Approximate values from a learned model for known or invented materials (not first-principles results).

ML-r2SCAN predicts that the (20-21) surface plane of hexagonal Al$_{2}$Nb$_{6}$Y in P6/mmm, no. 191 has a work function of 3.75 eV.
ML-r2SCAN+rVV10 gives a Fm-3m cobalt disilicide (110)/Pm-3m barium stannate (100) junction, fit 2 (remark: this method failed a lab check) a work of separation of 2.00 J/m².
ML-r2SCAN with HSE06's shift gives Se-Sb-Al glass (31 at.% Sb and 10 at.% Al, balance Se) (remark: a learned potential made the glass; this method failed a lab check) a predicted Tauc gap of 1.50 eV.
ML-r2SCAN+rVV10 gives Te-Sb-Ge glass (33 at.% Sb and 19 at.% Ge, balance Te) (remark: a learned potential made the glass) a formation energy of 0.06 eV/atom.